# Output of a DFT surrogate for real and hypothetical materials

Calculations on GaAs(001) with a WN overlayer with ML-r2SCAN with HSE06 band edges (remark: this method failed a lab check) yield an n-type SBH of 0.54 eV. Calculations on Mo(110) on NaCl(001) with ML-r2SCAN+rVV10 (remark: this method failed a lab check) yield an interfacial work of separation of 0.45 J m⁻². With ML-HSE06 + SOC, we obtain for a Ga₀.₂₅Al₀.₇₅P/Ga₀.₂₅Al₀.₇₅As heterostructure, coherently strained to (001)-oriented AlP (remark: this method failed a lab check) a VBM of Al₀.₇₅Ga₀.₂₅P relative to Al₀.₇₅Ga₀.₂₅As of -0.71 eV. Calculations on monoclinic Au₃Y₃Zn₈ [No. 12] with ML-DFT-r2SCAN yield an enthalpy of formation of -0.51 eV atom⁻¹. With ML-DFT-r2SCAN, we obtain for amorphous tin indium zirconium oxide (In/(Sn+In+Zr) = 0.34, Zr/(Sn+In+Zr) = 0.28) (remark: a learned potential made the glass) a dielectric constant κ (static) of 17.1. With ML-r2SCAN+rVV10, we obtain for Rh(001) on Mo-terminated Mo₂B(001) (remark: this method failed a lab check) an interfacial work of separation of 6.06 J m⁻². Calculations on a dilute Hf solute in La [P63/mmc] with ML-DFT-r2SCAN yield a dissolution energy from the elemental solute of 0.80 eV. Calculations on rhombohedral Al₄As₄CdS [No. 160] with ML-DFT-r2SCAN yield a high-frequency dielectric constant ε∞ of 7.68. Calculations on amorphous SiO2/HfO2 with an oxide layer of 75% Tl and 25% Te with ML-DFT-r2SCAN (remark: a learned potential made the glass; this method failed a lab check; the HfO2 is largely crystalline) yield a shift in threshold voltage of -1.114 V. With ML-r2SCAN+rVV10, we obtain for amorphous hafnium silicon zirconium oxide (Hf₀.₅₃Si₀.₃₁Zr₀.₁₆O₂) (remark: a learned potential made the glass) a Young's modulus (Y) of 114 GPa. Calculations on Ge(111) with a SrSi overlayer with ML-r2SCAN with HSE06 band edges (remark: this method failed a lab check) yield an n-type SBH of 0.59 eV. With ML-DFT-HSE06, we obtain for triclinic CaNiO₇V₂ [No. 2] a high-frequency dielectric constant ε∞ of 4.05. With ML-DFT-HSE06, we obtain for amorphous As35Te65 (remark: a learned potential made the glass) an estimated Eg excluding tail states of 1.27 eV. With ML-r2SCAN+U, we obtain for orthorhombic MgO₈V₄ [No. 44] a high-frequency dielectric constant ε∞ of 5.67. With ML-r2SCAN+rVV10, we obtain for a-ZrLaON (31.9 at.% Zr, 2.4 at.% La, 62.4 at.% O and 3.3 at.% N) (remark: a learned potential made the glass) a dens. of 5.57 g/cm^3. With ML-DFT-r2SCAN, we obtain for BaZnMgH6 [Pnnm] an electron effective mass of 0.53 m0.